ML-r²SCAN+U predicts that tetragonal O6RaSr2Te (space group No. 87) has a mdh* of 7.1 m_e.
ML-r2SCAN gives triclinic Ba4Nb2O9 (space group No. 2) a mdh* of 10.7 m_e.
ML-r²SCAN+rVV10 predicts that Ba12H4BrN6Cl (space group P-3m1) has a mdh* of 4.6 m_e.
ML-r2SCAN predicts that monoclinic O5Ru2Sr (space group No. 14) has a mdh* of 9.2 m_e.
ML-r²SCAN+rVV10 gives monoclinic F3GeRb (space group No. 11) a mdh* of 5.8 m_e.
ML-r2SCAN gives hexagonal BiCuO2 (space group No. 194) a mdh* of 5.2 m_e.
ML-r²SCAN+rVV10 predicts that C10H17N3O5 (space group P-1) has a mdh* of 10.5 m_e.
ML-r²SCAN+U gives triclinic FeO5TlZn (space group No. 2) a mdh* of 4.9 m_e.
ML-r2SCAN gives triclinic CaF8Li2Zn (space group No. 2) a mdh* of 9.7 m_e.
ML-r²SCAN+rVV10 gives triclinic C10F18O2S2 (space group No. 2) a mdh* of 9.8 m_e.
ML-r2SCAN gives Ba2InCr3Se8 (space group R-3m) a mdh* of 1.93 m_e.
ML-r²SCAN+rVV10 gives orthorhombic HfRb2Se2Te (space group No. 63) a mdh* of 1.33 m_e.
ML-r²SCAN+rVV10 predicts that monoclinic FO3OsSb (space group No. 11) has a mdh* of 5.9 m_e.
ML-r2SCAN predicts that LiCaSbSiO6 (space group P42/n) has a mdh* of 9.9 m_e.
ML-r2SCAN gives Pb5Ta3O12F (space group P63/m) a mdh* of 2.90 m_e.
ML-r2SCAN gives Ba2CaH6 (space group P-3m1) a mdh* of 1.10 m_e.
ML-r²SCAN+U predicts that AgSn2F6 (space group P-1) has a mdh* of 4.6 m_e.
ML-r2SCAN gives rhombohedral FeO6Sc2Si (space group No. 146) a mdh* of 26.5 m_e.
ML-r2SCAN predicts that Sr4Al6O12(SO4) (space group I-43m) has a mdh* of 11.5 m_e.
ML-r2SCAN gives tetragonal Hg2NbO6V (space group No. 111) a mdh* of 3.81 m_e.
ML-r2SCAN predicts that SrGeOS2 (space group P212121) has a mdh* of 3.50 m_e.
ML-r2SCAN predicts that monoclinic GeHg4O8Sn (space group No. 6) has a mdh* of 3.9 m_e.
ML-r2SCAN gives orthorhombic B5CuLuO10 (space group No. 72) a mdh* of 9.2 m_e.
ML-r²SCAN+rVV10 gives triclinic HKSe3 (space group No. 2) a mdh* of 2.21 m_e.